{"compound": "barium palladium gallium silicide (Ba2Pd6GaSi)", "space_group": "R-3m", "method": "ML-r²SCAN", "dip reflectivity R_dip [%]": 47.2}
{"compound": "potassium aluminum titanium oxide (KAlTi2O6)", "space_group": "C2/c", "method": "ML-r²SCAN", "DOS-weighted average phonon frequency ωav [cm-1]": 398}
{"compound": "lithium niobium oxide (Li3NbO4)", "space_group": "I-43m", "system": "C_O, defect formation energy minimized over growth conditions", "method": "ML-r2SCAN with HSE06 band edges", "remark": "further charges may be stable", "E_f(q = 0, EF = E_VBM) [eV]": 4.34}
{"compound": "AsKNiO4", "space_group": "R-3", "method": "ML-r2SCAN+U", "vibrational free energy F_vib at T = 298 K [meV atom⁻¹]": 37}
{"compound": "AcH12Ho3O12", "space_group": "P-6", "method": "ML-r²SCAN", "cohesive energy per atom with spin-orbit coupling (SOC) [eV/atom]": 4.88}
{"compound": "BFePtZn", "space_group": "C2/m", "method": "ML-r²SCAN", "reflectivity (633 nm) [%]": 56.1}
{"compound": "Ca4TeSe3O12", "space_group": "Pnma", "system": "at 300 K", "method": "ML-r²SCAN", "median τ of heat-carrying phonons [ps]": 4.04}
{"compound": "Al0.125Ga0.875As0.8125P0.1875/GaAs on Al0.5Ga0.5As(001)", "method": "ML-HSE06 + SOC", "predicted Eg(Al0.125Ga0.875As0.8125P0.1875) [eV]": 1.58}